These calculated values have been blurred a little, so none is exact.

The unrelaxed work of separation for the NiPd–a-Al2O3 interface (remark: a learned potential made the glass), according to approximate r2SCAN meta-GGA, is about 1.0 J/m².
For the Be3Tl–a-ZrO2 interface (remark: a learned potential made the glass), we find the approximate r2SCAN meta-GGA unrelaxed work of separation to be 2.68 J/m².
If approximate r2SCAN meta-GGA is used for the Cu3Ru–a-SiO2 interface (remark: a learned potential made the glass), the resulting unrelaxed work of separation is about 0.7 J/m².
In the approximate r2SCAN+rVV10 description of ML SnO supported on Rh(110), the unrelaxed work of separation is 2.54 J/m².
We report the approximate r2SCAN meta-GGA unrelaxed work of separation for the IrRh–a-HfO2 interface (remark: a learned potential made the glass) as about 1.89 J/m².
As for ML HfS2 supported on graphite, the unrelaxed work of separation with approximate r2SCAN+rVV10 comes out at 0.33 J/m².
The unrelaxed work of separation obtained with approximate r2SCAN+rVV10 for ML Bi2Se3 supported on TaC(100) (remark: the sheet didn't stay whole) is 0.92 J/m².
The approximate r2SCAN+rVV10 data give the unrelaxed work of separation for monolayer WSi2N4 on Sc(10-10) as 0.47 J/m².
Our approximate r2SCAN+rVV10 estimate of the unrelaxed work of separation for ML GaTe supported on VTe2 is about 0.1 J/m².
